Estimated by a model fitted to DFT

Task: estimate the ML-predicted HSE06 result for mobile interstitial Cl in charge state +3 in SiC (4H).
Answer: diffusion barrier 2.3 eV

Task: estimate the ML-r2SCAN result for Sb migration by the interstitial mechanism in SnO [P4/nmm] (tetragonal, charge +3).
Answer: diffusion barrier 1.14 eV

Q: What does ML-estimated r2SCAN give for Ni atom at an interstitial site with charge +1 in zinc-blende AlAs?
A: The long-range migration barrier is 0.35 eV.

Task: estimate the ML-predicted HSE06 result for P on the O site paired with a O vacancy [0] in wurtzite BeO.
Answer: migration barrier 4.15 eV

Task: estimate the ML-estimated HSE06 result for C on the Te site paired with a Te vacancy in charge state -2 in ZnTe (zinc-blende).
Answer: kinetic barrier to long-range diffusion 2.22 eV

Q: What does ML-predicted HSE06 give for nitrogen migration by the interstitial mechanism in MgO [Fm-3m] (rock-salt, charge +3)?
A: The rate-limiting migration barrier is 1.45 eV.

Task: estimate the surrogate r2SCAN result for S(i), q = 0 in monoclinic ZrO2.
Answer: migration energy 1.88 eV

Q: What does ML-r2SCAN give for interstitially diffusing N, q = -1 in Y2O3 [Ia-3] (bixbyite)?
A: The migration barrier is 1.55 eV.

Task: estimate the surrogate r2SCAN result for Cr_i [+1] in CdTe (zinc-blende).
Answer: activation energy for migration 0.52 eV

Q: What does estimated r2SCAN give for vacancy-assisted Y on Ge sites (with V_Ge) in the -1 charge state in germanium?
A: The hopping barrier for long-range diffusion is 1.94 eV.